ML-r²SCAN gives HfTa$_{2}$Cu$_{2}$ in #127 a bulk modulus of 179 GPa.